Surrogate-model predictions

ML-r²SCAN+rVV10 gives fcc Ag (110) on a cubic YSb (100) substrate a work of separation of 1.27 J/m².